Surrogate-model predictions

| compound | functional | remark | result |
|---|---|---|---|
| tetragonal strontium molybdate (001)/tetragonal barium molybdate (112) interface | ML-r²SCAN+rVV10 | - | work per unit area to separate the interface into two free surfaces 0.89 J/m^2 |
| cubic thorium mononitride (100)/tetragonal tungsten trioxide (001) interface | ML-r²SCAN+rVV10 | this method failed a lab check: work of separation | work per unit area to separate the interface into two free surfaces 2.6 J/m^2 |
| Fm-3m Cs2GeF6(110) on Fm-3m PbSe(110) | ML-r²SCAN+rVV10 | - | work per unit area to separate the interface into two free surfaces 0.34 J/m^2 |
| Im-3m K(100) on I4/mcm Nb5Ge3(110) | ML-r²SCAN+rVV10 | - | work per unit area to separate the interface into two free surfaces 1.21 J/m^2 |
| Fd-3m ScNi2(110) on Pm-3m Ca3PN(110) | ML-r²SCAN+rVV10 | this method failed a lab check: work of separation | work per unit area to separate the interface into two free surfaces 2.36 J/m^2 |
| hexagonal LiPd(101̄0)/orthorhombic Ba₂ZnAs₂(010) interface | ML-r²SCAN+rVV10 | this method failed a lab check: work of separation | work per unit area to separate the interface into two free surfaces 1.46 J/m^2 |
| cubic LiZn(100)/A15 trichromium silicide (110) interface | ML-r²SCAN+rVV10 | - | work per unit area to separate the interface into two free surfaces 3.27 J/m^2 |
| cubic LuPd(100)/cubic PtSn₂(111) interface | ML-r²SCAN+rVV10 | - | work per unit area to separate the interface into two free surfaces 2.43 J/m^2 |
| trigonal SrMg₂N₂(0001)/orthorhombic barium iodide (001) interface | ML-r²SCAN+rVV10 | - | work per unit area to separate the interface into two free surfaces 0.43 J/m^2 |
| hexagonal rhenium(0001)/orthorhombic Ru₂Si(010) interface | ML-r²SCAN+rVV10 | - | work per unit area to separate the interface into two free surfaces 5.28 J/m^2 |
| P6422 TaSi2(10-10) on P213 ZrOS(110) | ML-r²SCAN+rVV10 | this method failed a lab check: work of separation | work per unit area to separate the interface into two free surfaces 1.66 J/m^2 |
| rock-salt terbium arsenide (100)/NaCl-type ThGe(100) interface | ML-r²SCAN+rVV10 | - | work per unit area to separate the interface into two free surfaces 1.76 J/m^2 |
| cubic tantalum nitride (100)/hexagonal Mo₂GaC(0001) interface | ML-r²SCAN+rVV10 | - | work per unit area to separate the interface into two free surfaces 4.17 J/m^2 |
| Pt₃Sn(111)–zirconium disilicide (001) interface | ML-r²SCAN+rVV10 | this method has passed no lab check, and failed one on pairs that react | reversible work per unit area to separate the interface into two free surfaces 3.35 J/m^2 |
| PbFCl-type calcium hydride bromide (001)/cubic silver chloride (100) interface | ML-r²SCAN+rVV10 | - | work per unit area to separate the interface into two free surfaces 0.46 J/m^2 |
| CsCl-type YbIn(111)/α-V₃S(101) interface | ML-r²SCAN+rVV10 | - | work per unit area to separate the interface into two free surfaces 2.52 J/m^2 |
| face-centered cubic silver(100)/hexagonal potassium arsenide (101̄0) interface | ML-r²SCAN+rVV10 | this method failed a lab check: work of separation | work per unit area to separate the interface into two free surfaces 0.59 J/m^2 |
| AlB2-type ytterbium disilicide (101̄1)/orthorhombic Pd₇Se₄(100) interface | ML-r²SCAN+rVV10 | - | work per unit area to separate the interface into two free surfaces 2.59 J/m^2 |
| monoclinic CuAl(101̄)/trigonal CaMg₂Bi₂(0001) interface | ML-r²SCAN+rVV10 | this method failed a lab check: work of separation | work per unit area to separate the interface into two free surfaces 1.58 J/m^2 |
| Cmc21 Ge2ON2(100) on P-3m1 CaZn2P2(10-11) | ML-r²SCAN+rVV10 | - | work per unit area to separate the interface into two free surfaces 1.59 J/m^2 |
| hexagonal Pd₂Ge(101̄0)/face-centered cubic silver(111) interface | ML-r²SCAN+rVV10 | - | work per unit area to separate the interface into two free surfaces 2.34 J/m^2 |
| orthorhombic strontium hafnate (001)/tetragonal zinc phosphide (100) interface | ML-r²SCAN+rVV10 | - | work per unit area to separate the interface into two free surfaces 1.19 J/m^2 |
| trigonal discandium carbide (0001)/cubic lanthanum tristannide (111) interface | ML-r²SCAN+rVV10 | - | work per unit area to separate the interface into two free surfaces 2.51 J/m^2 |
| bcc sodium(110)/cubic trimolybdenum silicide (111) interface | ML-r²SCAN+rVV10 | - | work per unit area to separate the interface into two free surfaces 1.45 J/m^2 |